Properties predicted by machine learning for materials that may not exist (not first-principles results)

With ML-r²SCAN+rVV10 with HSE06 band edges, we obtain for $\mathrm{Ge_{As}}$ in silicon diarsenide [Pbam] (Δμ at the growth limit of lowest defect ΔH$_f$) (remark: further charges may be stable) a midgap formation energy of 0.60 eV.